# Output of a DFT surrogate for known or invented materials

Sr2ZrTiO6 (P21/c), (10-1) surface
functional: ML-r2SCAN+U
valence band maximum below the vacuum level: 6.10 eV

TbZrO3Cl (C2/m)
functional: ML-r2SCAN meta-GGA
remark: 4f levels left out
predicted bandgap: 4.86 eV

Hf4NbC5 (C2/m)
functional: ML-r2SCAN meta-GGA
bulk modulus B0: 261 GPa

SrCa2Sn3W3O18 (Cm)
functional: ML-r2SCAN meta-GGA
CBM effective mass: 1.67 m_e